A fitted model's guesses:

Within ML-r2SCAN+SOC, Ba2PoO4 (space group I4/mmm) is found to have a conduction-band spin splitting Δc of 0.0 meV. C18H22Br4Hg2S2 (space group P-1) was studied in ML-r2SCAN+SOC, where its conduction-band spin splitting Δc equals 0.0 meV. Within ML-r2SCAN+SOC, CaAc2H8 (space group Immm) is found to have a conduction-band spin splitting Δc of 0.0 meV. Within ML-r2SCAN+SOC, RhPS (space group P21/c) is found to have a conduction-band spin splitting Δc of 0.0 meV. Within ML-r2SCAN+SOC, Hf3SnMo8O32 (space group I4/mmm) is found to have a conduction-band spin splitting Δc of 0.0 meV. Na2CdGe2S6 (space group Cc) was studied in ML-r2SCAN+SOC, where its conduction-band spin splitting Δc equals 0.0 meV. Within ML-r2SCAN+SOC, Nb3O7F (space group Cmmm) is found to have a conduction-band spin splitting Δc of 0.0 meV. Within ML-r2SCAN+SOC, ZnC4N6 (space group Pnma) is found to have a conduction-band spin splitting Δc of 0.0 meV. Tl2ICl3 (space group Ibam) was studied in ML-r2SCAN+SOC, where its conduction-band spin splitting Δc equals 0.0 meV. Within ML-r2SCAN+SOC, Cs2C3O3N3H (space group Cmcm) is found to have a conduction-band spin splitting Δc of 0.0 meV. Within ML-r2SCAN+SOC, NaSnSbS3 (space group P21/m) is found to have a conduction-band spin splitting Δc of 0.0 meV. Within ML-r2SCAN+SOC, Cs4K2SbAs (space group P-6m2) is found to have a conduction-band spin splitting Δc of 0.0 meV. C18H18I4O6 (space group P1) was studied in ML-r2SCAN+SOC, where its conduction-band spin splitting Δc equals 2.2 meV. Within ML-r2SCAN+SOC, melilite-type Ca2ZnGe2O7 is found to have a conduction-band spin splitting Δc of 0.0 meV. Within ML-r2SCAN+SOC, KNaZrH3F3 (space group P21) is found to have a conduction-band spin splitting Δc of 0.5 meV. Within ML-r2SCAN+SOC, SrGa2Co2O7 (space group R32) is found to have a conduction-band spin splitting Δc of 2.5 meV.